Surrogate-model predictions

Formula & Space group & System & Functional & Binding energy of the complex (neutral pair from neutral constituents, energy cost of separating the pair) [eV] \\
\hline
monoclinic HfO2 & P21/c & In on Hf's site next to Li on Hf's site & ML-predicted DFT-HSE06 & 1.01 \\